compound, space group, theory, reflectance (550 nm) [%]
La5V3O7S6, "C2/m, No. 12", ML-DFT (r2SCAN), 25
Mn2AuAl, "P4/mmm, No. 123", ML-DFT (r2SCAN), 50
CaLaPdCu, "Amm2, No. 38", ML-DFT (r2SCAN), 50
Y4NiPt12, "Im-3m, No. 229", ML-DFT (r2SCAN), 56
W2AsPt, "Pmm2, No. 25", ML-DFT (r2SCAN), 54
Mg7Zr8Ni7AgAu, "Cmc2_1, No. 36", ML-DFT (r2SCAN), 56
LaAu10As2, "Fmmm, No. 69", ML-DFT (r2SCAN), 60
CaNi12Sn3, "P4/mmm, No. 123", ML-DFT (r2SCAN), 62
Zr3Ga3C, Fd-3m, ML-DFT (r2SCAN), 48
Sr2YMn3Ni12Ir, "P2/m, No. 10", ML-r²SCAN+rVV10, 57
CaSc3O3N, "Pm-3m, No. 221", ML-DFT (r2SCAN), 64
LaPtAl, P-62m, ML-DFT (r2SCAN), 51